Surrogate-model predictions

monoclinic ZrO2, empty Zr lattice site in the first coordination shell of C on the Zr sublattice / ML-HSE06 (remark: shallow levels aren't counted) / thermodynamic charge transition level (+1/0) from the valence band 0.85 eV
4H-SiC, nearest-neighbor pair of Sn in place of one C atom and O in place of one Si atom / surrogate HSE06 (remark: shallow levels aren't counted) / E(+2/+1) − E_VBM 0.72 eV
wurtzite AlN, 1NN complex of an extra Mn atom between lattice sites with Zr substituting for Al / ML-predicted HSE06 (remark: shallow levels aren't counted) / transition level for +2/+1 relative to the VBM 2.49 eV
wurtzite GaN in P63mc, substitutional K on the Ga site as a nearest neighbour of the Ga vacancy / surrogate HSE06 (remark: shallow levels aren't counted) / thermodynamic 0/-1 level above the valence band 1.58 eV